Calculated results with some random noise added

GaN in P63mc, Cl_i in the -1 charge state, wurtzite by approximate r2SCAN -> energy barrier for diffusion (excluding formation) (within the (0 0 1) plane) 0.99 eV
HfZrO4 in Pc, interstitial H atom as a nearest neighbour of a single Al atom replacing Zr, an ordered alloy by approximate HSE06 -> binding energy (positive if they attract) (between neutral defects) 4.58 eV
HfO2 in Pca21, Ti atom occupying a Hf site paired with Zr at a Hf site by approximate HSE06 -> +2/+1 level relative to the VBM 0.52 eV
4H-SiC in P63mc, H atom at an interstitial site beside B substituting for Si by approximate HSE06 -> transition level above valence band (0/-1) 3.2 eV
α-Al2O3, N_O-V_O pair by approximate HSE06 -> binding energy of the complex formed via N_O(-1) + v_O(+2) → N_O–v_O(+1) 1.88 eV